These calculated values have been blurred a little, so none is exact

| Compound | Space group | System | Functional | Binding energy of the complex (isolated defects minus complex) for neutral defects [eV] |
|---|---|---|---|---|
| HfZrO4 | Pc | Sc on Hf's site next to Y on Hf's site, an ordered alloy | approximate hybrid DFT (HSE06) | 0.79 |